Wherever a method is named below, the value is a machine-learned estimate of what it would give, not a calculation or measurement. Some random noise has been added.

Modelling a layer of Au(111) on a substrate of RhSi(001) (FeSi structure) with a sheet density of 9.2e14 F atoms per cm² sandwiched between them (remark: this method has passed no lab check, and failed one on pairs that react) with ML-r2SCAN+rVV10, one finds that the relaxed work of separation is about 0.4 J/m².
Here the dopant segregation energy for the Y/Ge(111) heterointerface hosting one Al atom in place of a host Ge atom (remark: an idealized interface) is given by ML-r2SCAN as -0.69 eV.
With the ML-HSE06 functional, the binding energy for S at a site normally held by P immediately neighbouring one Au atom in an interstitial position in zinc-blende GaP (remark: all defects neutral) works out to 1.07 eV.
Turning to S on a host lattice site in the interfacial region of Ni3Ge/Si(111) (remark: an idealized interface), the ML-r2SCAN dopant segregation energy amounts to -1.57 eV.
Next is a single Bi atom replacing Si at the SiGe(001) face beneath a layer of Tm (hcp) (remark: an idealized interface), where ML-r2SCAN puts the best-site segregation energy (interface minus semiconductor interior) at -1.29 eV.
Based on ML-r2SCAN, the segregation energy (final minus initial energy as the dopant leaves the semiconductor interior for the best interface site) for an interstitial Fe atom at the interface of Pt3In (relaxed from COD 9009698) on Si(001) (remark: an idealized interface) is estimated at about -1.73 eV.
The ML-r2SCAN functional places the relaxed film-substrate work of separation for Pt(001) deposited over Cl at a coverage of 0.87 ML on TiSi2(001) (C54 structure) (remark: not checked against measurements) at 0.08 J/m2.
The short answer is that the ML-HSE06 binding energy (energy released when two neutral defects form a neutral pair) for the 1NN complex of H at a site normally held by Se with Si substituting for Se in monolayer WSe2 is about 0.98 eV.
What does ML-HSE06 give for the neutral-state binding energy of a vacancy on the O sublattice in Cu2O after capturing the Mn_i defect? 1.06 eV.
For interstitial Zn and Sb on the O sublattice in adjacent positions in the SrTiO3 lattice, the binding energy (energy released when two neutral defects form a neutral pair) expected from ML-HSE06 is 2.7 eV.
